Estimated by a model fitted to DFT

* film of tetragonal Hf5Te4(110) on half-Heusler DyNiSb(110): ML-predicted r2SCAN+rVV10 (remark: this method failed a lab check: work of separation) W_sep 1.4 J m⁻²
* film of hexagonal VB2(10-12) on cubic Ir3Ge7(110): ML-predicted r2SCAN+rVV10 W_sep 3.3 J m⁻²
* film of cubic SrMg(100) on cubic ScAl3(110): ML-predicted r2SCAN+rVV10 W_sep 1.8 J m⁻²
* film of cubic CdSe(110) on cubic KCl(100): ML-predicted r2SCAN+rVV10 W_sep 0.2 J m⁻²
* film of fcc Pb(100) on orthorhombic PtSi(100): ML-predicted r2SCAN+rVV10 W_sep 1.8 J m⁻²
* P6/mmm FeSn(0001) on I41/amd TaBO4(110): ML-predicted r2SCAN+rVV10 (remark: this method failed a lab check: work of separation) W_sep 2 J m⁻²
* film of hexagonal Mg(0001) on hexagonal NbB2(10-11): ML-predicted r2SCAN+rVV10 W_sep 2.1 J m⁻²
* film of hexagonal WC(10-10) on cubic Xe(100): ML-predicted r2SCAN+rVV10 (remark: this method failed a lab check: work of separation) W_sep 0.3 J m⁻²
* film of tetragonal YSi2(001) on trigonal SrMg2N2(10-11): ML-predicted r2SCAN+rVV10 (remark: this method failed a lab check: work of separation) W_sep 1.2 J m⁻²
* Mo-ended A15-structured Mo3Si(001)/Ni(001) interface: ML-predicted r2SCAN+rVV10 (remark: this method has passed no lab check, and failed one on pairs that react) W_sep 4.1 J m⁻²
* P63/mmc WSe2(0001) on Pnma LaInO3(100): ML-predicted r2SCAN+rVV10 W_sep 0.4 J m⁻²
* olivine-structured BeAl2O4(101)/Mg(0001) interface: ML-predicted r2SCAN+rVV10 (remark: this method failed a lab check: a work of adhesion's change between two substrates) W_sep 1.3 J m⁻²
* film of hexagonal Nb4AlC3(0001) on tetragonal Ta2Si(101): ML-predicted r2SCAN+rVV10 W_sep 4.3 J m⁻²
* film of cubic CoSi(111) on hexagonal GaN(0001)A: ML-predicted r2SCAN+rVV10 (remark: this method failed a lab check: work of separation) W_sep 4.3 J m⁻²
* film of hexagonal Ti5Si3(10-10) on orthorhombic Zr2Se(100): ML-predicted r2SCAN+rVV10 W_sep 2.6 J m⁻²
* film of fcc Au(100) on hexagonal WC(10-11): ML-predicted r2SCAN+rVV10 W_sep 3.4 J m⁻²